Machine-learning estimates, not calculations

At the estimated r²SCAN+rVV10 level, hexagonal La (0001) deposited on ScSi (010) shows a W_sep of 1.9 J m-2.

At the estimated r²SCAN+rVV10 level, Fd-3m ScNi2(111) on P-6m2 MoP(0001) shows a W_sep of 4.6 J m-2.

At the estimated r²SCAN+rVV10 level, FeSi (110) deposited on SrS (100) shows a W_sep of 0.8 J m-2.

At the estimated r²SCAN+rVV10 level, HfRu (110) deposited on CaMg2As2 (10-11) (remark: this method failed a lab check: work of separation) shows a W_sep of 1.4 J m-2.

At the estimated r²SCAN+rVV10 level, Pt (100) deposited on Ba4Ta2O9 (10-10) (remark: this method failed a lab check: work of separation) shows a W_sep of 0.8 J m-2.

According to estimated r²SCAN+rVV10, Bi (01-12) deposited on Ta2B (101) has a W_sep of 2.5 J m-2.

At the estimated r²SCAN+rVV10 level, tetragonal YSi2 (001) deposited on Rh2P (110) shows a W_sep of 3.2 J m-2.

At the estimated r²SCAN+rVV10 level, Pr2O2Te (103) deposited on SnSe (100) [Pnma] shows a W_sep of 0.6 J m-2.

At the estimated r²SCAN+rVV10 level, Im-3m Cr(110) on P-1 Mg2V2O7(010) (remark: this method failed a lab check: work of separation) shows a W_sep of 2.5 J m-2.

According to estimated r²SCAN+rVV10, CsGeI3 (11-20) deposited on RbErO2 (0001) has a W_sep of 0.2 J m-2.

At the estimated r²SCAN+rVV10 level, MgI2 (01-11) deposited on SrP (10-10) shows a W_sep of 1 J m-2.

At the estimated r²SCAN+rVV10 level, Pd (110) deposited on Ti5Al2C3 (0001) shows a W_sep of 5.3 J m-2.

According to estimated r²SCAN+rVV10, Mo2C (010) deposited on MgH2 (110) (remark: this method failed a lab check: work of separation) has a W_sep of 2.4 J m-2.

According to estimated r²SCAN+rVV10, NiSb (0001) deposited on Ni2Si (101) has a W_sep of 3.6 J m-2.

At the estimated r²SCAN+rVV10 level, PtSi (101) deposited on SbI3 (01-12) (remark: this method failed a lab check: work of separation) shows a W_sep of 1 J m-2.

At the estimated r²SCAN+rVV10 level, TiSb2 (110) deposited on Ag3Sn (001) shows a W_sep of 1.8 J m-2.

At the estimated r²SCAN+rVV10 level, PrHg (100) deposited on ZnFe2O4 (100) (remark: this method failed a lab check: work of separation) shows a W_sep of 3.9 J m-2.

At the estimated r²SCAN+rVV10 level, Cmcm Pd3Te2(021) on Im-3m W(111) shows a W_sep of 3.8 J m-2.

At the estimated r²SCAN+rVV10 level, Pt (111) deposited on UO3 (100) (remark: this method failed a lab check: work of separation) shows a W_sep of 1 J m-2.

At the estimated r²SCAN+rVV10 level, Zn (10-10) deposited on V6Si5 (011) shows a W_sep of 2.7 J m-2.

At the estimated r²SCAN+rVV10 level, Ag2SiS3 (10-1) deposited on Th3N4 (0001) shows a W_sep of 0.7 J m-2.

At the estimated r²SCAN+rVV10 level, Th (111) deposited on YPt2 (111) shows a W_sep of 3.7 J m-2.

According to estimated r²SCAN+rVV10, HoS (100) deposited on cubic CdSe (100) (remark: this method failed a lab check: work of separation) has a W_sep of 0.9 J m-2.

At the estimated r²SCAN+rVV10 level, Au (110) deposited on In (110) shows a W_sep of 2.1 J m-2.

According to estimated r²SCAN+rVV10, Nb3Au (100) deposited on FeSn (20-21) has a W_sep of 3.2 J m-2.

At the estimated r²SCAN+rVV10 level, Fm-3m LaSb(100) on Im-3m V(110) shows a W_sep of 2.2 J m-2.

According to estimated r²SCAN+rVV10, P4/mmm FePt(001) on Pca21 ZrO2(100) (remark: this method failed a lab check: work of separation) has a W_sep of 2.1 J m-2.

At the estimated r²SCAN+rVV10 level, Ag3Sn (001) deposited on BaCu2S2 (001) (remark: this method failed a lab check: work of separation) shows a W_sep of 1.2 J m-2.

According to estimated r²SCAN+rVV10, Ni5Ge3 (110) deposited on TiH2 (101) has a W_sep of 2.4 J m-2.

At the estimated r²SCAN+rVV10 level, MnGa (001) deposited on Ta3N5 (001) (remark: this method failed a lab check: work of separation) shows a W_sep of 3 J m-2.

According to estimated r²SCAN+rVV10, Ru2Si (001) deposited on PtSn (10-10) has a W_sep of 2.9 J m-2.

According to estimated r²SCAN+rVV10, Pmn21 WTe2(001) on P63/mmc Ru(10-10) has a W_sep of 1.7 J m-2.